Rough figures, taken from calculations and perturbed at random

θ-Al2O3, Si atom occupying an Al site paired with an Al vacancy; approximate HSE06 (remark: the host may rearrange around Si_Al–v_Al(+1); the host may rearrange around Si_Al–v_Al(0)); transition level above valence band (+1/0): 0.72 eV
monoclinic HfO2, H_i defect and the Sn_Hf substitutional defect on neighbouring sites; approximate HSE06; -1/-3 ionization level above the VBM: 4.47 eV